triclinic ZnGa2Se3S in P1
functional: ML-r²SCAN+rVV10
hole effective mass m_h*: 0.69 m₀

orthorhombic Dy2ZnS4 in Pnma
functional: ML-r2SCAN
hole effective mass m_h*: 0.90 m₀

Rb2NaPaS4 in P2/m
functional: ML-r²SCAN+rVV10
hole effective mass m_h*: 1.69 m₀

trigonal Y3HO3ClF in P-3m1
functional: ML-r²SCAN+rVV10
hole effective mass m_h*: 2.69 m₀

monoclinic Ca2Rb2F7 in C2/m
functional: ML-r2SCAN
hole effective mass m_h*: 9.7 m₀

Rb2Mg28Sn3Sb2Se38 in P-3
functional: ML-r²SCAN+rVV10
hole effective mass m_h*: 2.93 m₀

orthorhombic Mg2H3F in Cmcm
functional: ML-r2SCAN
hole effective mass m_h*: 1.33 m₀

tetragonal Co2MnHfS4 in I-42m
functional: ML-r2SCAN
hole effective mass m_h*: 3.7 m₀